Rough figures, taken from calculations and perturbed at random.

The table lists the approximate r2SCAN+rVV10 with HSE06 band edges valence-band edge of AlP above that of BiAlO3 for cubic AlP(110) on top of rhombohedral BiAlO3(11-20) as about 2.02 eV.
Approximate hybrid DFT (HSE06) predicts the association energy (positive means attraction) for Fermi energy at the valence band edge for a beryllium–silicon defect pair (Be(Al)–Si(Al)) in cubic aluminum arsenide to be about 0.2 eV.
Using approximate hybrid DFT (HSE06), we find that the association energy (positive means attraction) for neutral defects for an arsenic–manganese defect pair (As(N)–Mn(Ga)) in wurtzite gallium nitride (P63mc) is about 0.95 eV.
Approximate DFT (r2SCAN) puts the interfacial segregation energy relative to bulk In0.5Ga0.5P for the S-on-As or S-on-P substitutional defect at the interface of In0.5Ga0.5P on (001) GaAs (impurity sheet density 1.56×10¹⁴ cm⁻²) at about 0.03 eV.
Result for the SiGe (Ge content 40.625%)/Si0.21875Ge0.65625Sn0.125 heterojunction on a (001) Si0.25Ge0.75 substrate, approximate HSE06 + spin-orbit coupling level, valence-band edge of Si0.59375Ge0.40625 above that of Si0.21875Ge0.65625Sn0.125: about -0.52 eV.
According to approximate hybrid DFT (HSE06), the E_mig along [1 0 0] for B migration by the interstitial mechanism in HfZrO4 (Pc, ordered ferroelectric, charge +3) equals 1.1 eV.
Entry for Be in place of Ge or Si at the interface of Si0.75Ge0.25 on Si(001) (1.69×10¹⁴ per cm²) (remark: the alloy is an ordered stand-in): approximate hybrid DFT (HSE06) relative solute energy in bulk Si0.75Ge0.25 (solute in bulk Si taken as zero) = -0.24 eV.
For Hf on Zr's site next to N on O's site in monoclinic ZrO2 (P21/c), approximate hybrid DFT (HSE06) gives the metastable (4+/3+) thermodynamic transition level below the conduction band edge as about 3.2 eV.
Turning to the InP/In0.75Al0.25As0.6875P0.3125 heterojunction on a (001) InP substrate, the approximate HSE06 + spin-orbit coupling conduction-band edge of In0.75Al0.25As0.6875P0.3125 above that of InP amounts to about 0.0 eV.
At the approximate hybrid DFT (HSE06) level, the solute energy relative to the main interface site (Ge site, second atomic layer on the Ge side) for Mg_Ge or Mg_Si at the Ge/Si(111) interface (impurity sheet density 1.95×10¹⁴ cm⁻²) is about 0.1 eV.
Modelling an amorphous Ti0.33(Si,Ge)0.67 contact to Si0.5Ge0.5 (sample 2) with one Ge atom in the film (site 1, coordinated to 1 Ti and 4 Ge) replaced by Sb with approximate r2SCAN (VASP, unrelaxed, k points: 4, spin orbit: False), one finds that the impurity segregation energy from the bulk is -1.14 eV.
Going by approximate DFT (r2SCAN), the minimum energy found with respect to the nearest pair for charge +2 and defect–defect distance 5.68 Å for As on Ge's site next to Sb on Ge's site in diamond-cubic Ge (Fd-3m) should be -0.2 eV.
With approximate hybrid DFT (HSE06), the (0/-) thermodynamic transition level below the conduction band edge for Lu on Hf's site next to Zr on Hf's site in monoclinic HfO2 (P21/c) is about 5.12 eV.
Within the approximate hybrid DFT (HSE06) approximation, the metastable (+/0) thermodynamic transition level above the valence band edge for a carbon–magnesium defect pair (C(O)–Mg(Zr)) in baddeleyite (zirconia) takes the value 3.96 eV.
